Within ML-HSE06, the (202̄1) trigonal CuCd₂Te₂AsSe₂ surface [P321, No. 150] (from the bulk band edges) is found to have a valence band maximum below the vacuum level of 5.38 eV.
Within ML-HSE06, the (011̄2) trigonal K₂Ge₄O₇ surface [P3̄m1, No. 164] (from the bulk band edges) is found to have a valence band maximum below the vacuum level of 5.79 eV.
the (010) orthorhombic ZnSbS surface [Pbca, No. 61] (from the bulk band edges) was studied in ML-HSE06, where its valence band maximum below the vacuum level equals 4.96 eV.
Within ML-HSE06, the (111) cubic Al₃SmNa₃Rb₁₈Sb₁₁ surface [Ia3̄, No. 206] (from the bulk band edges) (remark: 4f levels left out) is found to have a valence band maximum below the vacuum level of 2.75 eV.
Within ML-r2SCAN, the (02-21) surface of ScAl3O6 [R3] (from the bulk band edges) is found to have a valence band maximum below the vacuum level of 7.31 eV.
Within ML-HSE06, a (110)-oriented surface of monoclinic LuGa₃O₆ (lutetium gallium oxide) [C2/c, No. 15] (from the bulk band edges) is found to have a valence band maximum below the vacuum level of 7.95 eV.
Within ML-r²SCAN+U, the (010) surface of SrFeGaO4 [Cmcm] (from the bulk band edges) is found to have a valence band maximum below the vacuum level of 7.28 eV.
the (010) orthorhombic InSiSe₃ surface [Pmn2₁, No. 31] (from the bulk band edges) was studied in ML-HSE06, where its valence band maximum below the vacuum level equals 6.23 eV.
Within ML-HSE06, the (101̄2) trigonal ZrSr₃Ge₂O₉ surface [P3̄m1, No. 164] (from the bulk band edges) is found to have a valence band maximum below the vacuum level of 7.49 eV.
The (100) surface of Bi3FeO7 [P21] (from the bulk band edges) was studied in ML-HSE06, where its valence band maximum below the vacuum level equals 5.36 eV.
the (100) orthorhombic RhGaSb₂O₈ surface [Imm2, No. 44] (from the bulk band edges) was studied in ML-HSE06, where its valence band maximum below the vacuum level equals 7.73 eV.
Within ML-HSE06, the (100) surface of Ba4As2Se [I-42d] (from the bulk band edges) is found to have a valence band maximum below the vacuum level of 3.56 eV.
Within ML-HSE06, the (102̄) monoclinic Ca₃Ba₁₁GeTe₂Se₁₄ surface [P2₁, No. 4] (from the bulk band edges) is found to have a valence band maximum below the vacuum level of 4.62 eV.
the (100) cubic RhOCl surface [F4̄3m, No. 216] (from the bulk band edges) was studied in ML-r²SCAN+U, where its valence band maximum below the vacuum level equals 6.63 eV.
A (141)-oriented surface of triclinic V₄Cr₃CdF₂₈ (vanadium chromium cadmium fluoride) [P1, No. 1] (from the bulk band edges) was studied in ML-r²SCAN+U, where its valence band maximum below the vacuum level equals 8.21 eV.
the (001) monoclinic TiB₂O₅ surface [P2₁/c, No. 14] (from the bulk band edges) was studied in ML-HSE06, where its valence band maximum below the vacuum level equals 9.14 eV.